Calculated results with some random noise added

| compound | system | method | binding energy (positive if they attract) (Fermi level at the valence band's top) [eV] |
|---|---|---|---|
| rhombohedral perovskite LaAlO3 | O vacancy beside the La vacancy | approximate HSE06 | 0.18 |